# Approximate values from a learned model for real and hypothetical materials

When a Ga atom occupying an O lattice site in NbYO4 [P2/c, No. 13] is calculated with ML-r2SCAN with HSE06 band edges (remark: further charges may be stable), the transition level above valence band (+1/0) is 3.57 eV.
When Sn on Bi's site in Bi2TeS2 [R3m] is calculated with ML-r2SCAN+rVV10 with HSE06 band edges (remark: further charges may be stable), the transition level above valence band (+1/0) is 0.72 eV.